Estimates for ideal, clean interfaces

With estimated r2SCAN+rVV10, we obtain for Cr3C(001) [Pnma] on a MnO2(101) [P42/mnm] substrate (remark: this method failed a lab check: work of separation) a separation work of 4.31 J/m2.
With estimated r2SCAN+rVV10, we obtain for Si-terminated Mo3Si(110) (A15 type) covered by Ni(001) (remark: this method has passed no lab check, and failed one on pairs that react) an ideal work of separation (W_sep) of 4.26 J/m2.
Calculations on ThRh3(100) [Pm-3m] on a SrPd2(100) [Fd-3m] substrate with estimated r2SCAN+rVV10 yield a separation work of 3.05 J/m2.
With estimated r2SCAN+rVV10, we obtain for Ba(110) on LaInO3(010) (orthorhombic perovskite structure) (remark: this method failed a lab check: a work of adhesion's change between two substrates) an ideal work of separation (W_sep) of 3.02 J/m2.
Calculations on TaSb2(20-1) [C2/m] on a TaAs2(20-1) [C2/m] substrate with estimated r2SCAN+rVV10 yield a separation work of 1.23 J/m2.
Calculations on CuAl2(101) [I4/mcm] on an Al(111) [Fm-3m] substrate with estimated r2SCAN+rVV10 yield a separation work of 2.08 J/m2.
With estimated r2SCAN+rVV10, we obtain for Na(111) [Im-3m] on a Mg2GeO4(111) [Fd-3m] substrate (remark: this method failed a lab check: work of separation) a separation work of 2.08 J/m2.
Calculations on NbN(10-11) [P-6m2] on a CaTi2O4(021) [Cmcm] substrate with estimated r2SCAN+rVV10 yield a separation work of 3.66 J/m2.
Calculations on Im-3m Ir3Ge7(110) on R-3m BaGeF6(01-12) with estimated r2SCAN+rVV10 (remark: this method failed a lab check: work of separation) yield a separation work of 0.57 J/m2.
Calculations on P-3m1 La2O3(01-11) on Fm-3m RbBr(110) with estimated r2SCAN+rVV10 yield a separation work of 0.52 J/m2.
With estimated r2SCAN+rVV10, we obtain for Ir3Ge7(100) [Im-3m] on a RuP2(101) [Pnnm] substrate (remark: this method failed a lab check: work of separation) a separation work of 2.45 J/m2.
Calculations on NaF(001) (rock salt type) covered by Re(0001) with estimated r2SCAN+rVV10 (remark: this method failed a lab check: a work of adhesion's change between two substrates) yield an ideal work of separation (W_sep) of 0.41 J/m2.